Machine-learning estimates, not calculations

Compound & Theory & Remark & Ideal work of separation [J/m²] \\
\hline
ZnGa$_2$O$_4$(100) on a CdGeAs$_2$(100) substrate & estimated r²SCAN+rVV10 & - & 1.4 \\
P6/mmm ScB2(0001) on I41/amd Sn(110) & estimated r²SCAN+rVV10 & - & 2.7 \\
YGe(010) on a rhombohedral Al$_2$O$_3$(0001) substrate & estimated r²SCAN+rVV10 & this method failed a lab check: work of separation & 1.9 \\
Zr(0001) on SrSnO3(001) (orthorhombic perovskite structure) & estimated r²SCAN+rVV10 & this method failed a lab check: a work of adhesion's change between two substrates & 4.6 \\